ML-r²SCAN with HSE06's shift gives melt-quenched amorphous 30B2O3-57.1SiO2-12.9P2O5 (mol%) (remark: a learned potential made the glass; this method failed a lab check) a predicted Eg (Tauc) of 7.9 eV.

ML-r²SCAN with HSE06's shift predicts that amorphous Ti45La23Y17Ge15 oxynitride with 6% N (remark: a learned potential made the glass; this method failed a lab check) has a predicted Eg (Tauc) of 4.0 eV.

ML-r²SCAN with HSE06's shift predicts that melt-quenched amorphous B0.5Si0.28Al0.22O1.52N0.08 (remark: a learned potential made the glass; this method failed a lab check) has a predicted Eg (Tauc) of 6.7 eV.

ML-r²SCAN with HSE06's shift gives melt-quenched amorphous Si0.71Al0.29O0.889N0.644 (remark: a learned potential made the glass; this method failed a lab check) a predicted Eg (Tauc) of 5.3 eV.

ML-r²SCAN with HSE06's shift predicts that melt-quenched amorphous Si36Ta6Se58 (remark: a learned potential made the glass; this method failed a lab check) has a predicted Eg (Tauc) of 2.1 eV.

ML-r²SCAN with HSE06's shift predicts that melt-quenched amorphous 58HfO2-34ZnO-8GeO2 (mol%) (remark: a learned potential made the glass; this method failed a lab check) has a predicted Eg (Tauc) of 4.8 eV.

ML-r²SCAN with HSE06's shift predicts that amorphous Si24Y24Te52 (remark: a learned potential made the glass; this method failed a lab check) has a predicted Eg (Tauc) of 1.5 eV.

ML-r²SCAN with HSE06's shift gives melt-quenched amorphous Si0.81Al0.19O1.409N0.331 (remark: a learned potential made the glass; this method failed a lab check) a predicted Eg (Tauc) of 6.0 eV.

ML-r²SCAN with HSE06's shift gives melt-quenched amorphous 78.6Nb2O5-21.4ZrO2 (mol%) (remark: a learned potential made the glass; this method failed a lab check) a predicted Eg (Tauc) of 4.2 eV.

ML-r²SCAN with HSE06's shift gives amorphous Al64Zr18Mg18 oxide (remark: a learned potential made the glass; this method failed a lab check) a predicted Eg (Tauc) of 5.6 eV.

ML-r²SCAN with HSE06's shift predicts that melt-quenched amorphous Sb14La11Te38S37 (remark: a learned potential made the glass; this method failed a lab check) has a predicted Eg (Tauc) of 0.9 eV.

ML-r²SCAN with HSE06's shift predicts that amorphous Si95N5 oxynitride with 50% N (remark: a learned potential made the glass; this method failed a lab check) has a predicted Eg (Tauc) of 5.1 eV.

ML-r²SCAN with HSE06's shift predicts that melt-quenched amorphous 43.8La2O3-28.1TiO2-12.5Y2O3-15.6HfO2 (mol%) (remark: a learned potential made the glass; this method failed a lab check) has a predicted Eg (Tauc) of 4.7 eV.

ML-r²SCAN with HSE06's shift gives amorphous Al79Ta13S8 oxide (remark: a learned potential made the glass; this method failed a lab check) a predicted Eg (Tauc) of 5.2 eV.

ML-r²SCAN with HSE06's shift gives melt-quenched amorphous Ge66Se16Te18 (remark: a learned potential made the glass; this method failed a lab check) a predicted Eg (Tauc) of 0.4 eV.

ML-r²SCAN with HSE06's shift predicts that melt-quenched amorphous Ge43Te32Se25 (remark: a learned potential made the glass; this method failed a lab check) has a predicted Eg (Tauc) of 0.6 eV.

ML-r²SCAN with HSE06's shift gives amorphous Hf88Ga12 oxide (remark: a learned potential made the glass; this method failed a lab check) a predicted Eg (Tauc) of 5.4 eV.

ML-r²SCAN with HSE06's shift gives melt-quenched amorphous 67.8ZrO2-13La2O3-19.2TiO2 (mol%) (remark: a learned potential made the glass; this method failed a lab check) a predicted Eg (Tauc) of 4.6 eV.

ML-r²SCAN with HSE06's shift gives melt-quenched amorphous Si0.72B0.2Ba0.08O0.593N0.818 (remark: a learned potential made the glass; this method failed a lab check) a predicted Eg (Tauc) of 4.8 eV.

ML-r²SCAN with HSE06's shift predicts that melt-quenched amorphous K69Se26S5 (remark: a learned potential made the glass; this method failed a lab check) has a predicted Eg (Tauc) of 2.3 eV.

ML-r²SCAN with HSE06's shift gives amorphous Sb86Mg14 oxynitride with 50% N (remark: a learned potential made the glass; this method failed a lab check) a predicted Eg (Tauc) of 2.5 eV.

ML-r²SCAN with HSE06's shift gives melt-quenched amorphous Sb20Se46Te34 (remark: a learned potential made the glass; this method failed a lab check) a predicted Eg (Tauc) of 0.8 eV.

ML-r²SCAN with HSE06's shift gives melt-quenched amorphous 39Al2O3-37Nb2O5-24La2O3 (mol%) (remark: a learned potential made the glass; this method failed a lab check) a predicted Eg (Tauc) of 4.6 eV.

ML-r²SCAN with HSE06's shift gives amorphous Al66Si22Y12 oxide (remark: a learned potential made the glass; this method failed a lab check) a predicted Eg (Tauc) of 6.1 eV.

ML-r²SCAN with HSE06's shift predicts that melt-quenched amorphous 61PbO-39SrO (mol%) (remark: a learned potential made the glass; this method failed a lab check) has a predicted Eg (Tauc) of 2.5 eV.

ML-r²SCAN with HSE06's shift predicts that melt-quenched amorphous Si0.52Te0.3Na0.18O1.237N0.329 (remark: a learned potential made the glass; this method failed a lab check) has a predicted Eg (Tauc) of 3.6 eV.

ML-r²SCAN with HSE06's shift predicts that melt-quenched amorphous 64.9SiO2-16.5GeO2-15.5TiO2-3.1Al2O3 (mol%) (remark: a learned potential made the glass; this method failed a lab check) has a predicted Eg (Tauc) of 4.9 eV.

ML-r²SCAN with HSE06's shift gives melt-quenched amorphous Sb19Ge6Te59Se16 (remark: a learned potential made the glass; this method failed a lab check) a predicted Eg (Tauc) of 0.7 eV.

ML-r²SCAN with HSE06's shift predicts that amorphous Al39Mg37C24 oxide (remark: a learned potential made the glass; this method failed a lab check) has a predicted Eg (Tauc) of 5.6 eV.

ML-r²SCAN with HSE06's shift gives melt-quenched amorphous S32Ti18Se50 (remark: a learned potential made the glass; this method failed a lab check) a predicted Eg (Tauc) of 1.5 eV.

ML-r²SCAN with HSE06's shift predicts that melt-quenched amorphous Bi0.56Hf0.44O1.188N0.355 (remark: a learned potential made the glass; this method failed a lab check) has a predicted Eg (Tauc) of 2.9 eV.

ML-r²SCAN with HSE06's shift predicts that melt-quenched amorphous 72.6TiO2-27.4La2O3 (mol%) (remark: a learned potential made the glass; this method failed a lab check) has a predicted Eg (Tauc) of 4.4 eV.